ML-r2SCAN with hybrid band edges predicts that the interface between a-Fe0.6Zr0.4O1.4 and 4H-SiC (remark: a learned potential made the glass; this method failed a lab check) has an electron tunneling barrier of 0.18 eV.

ML-r2SCAN with hybrid band edges gives the interface between a-Be0.9Ga0.1O1.05 and ML MoTe2 (remark: a learned potential made the glass; this method failed a lab check) an electron tunneling barrier of 2.65 eV.